Machine-learning estimates, not calculations

{"compound": "Se1 Zn1", "system": "migration of the W_Zn–V_Zn pair, 2+ charge state", "method": "surrogate hybrid DFT (HSE06)", "migration barrier [eV]": 2.06}
{"compound": "zircon-type ZrSiO4", "system": "interstitial lutetium diffusion, 1+ charge state", "method": "ML-estimated hybrid DFT (HSE06)", "migration barrier [eV]": 0.48}